Surrogate-model predictions

Y$_2$C(0001)/SnF$_3$(100) junction by ML-r2SCAN+rVV10 (remark: this method failed a lab check: work of separation) => separation work 4.3 J m⁻²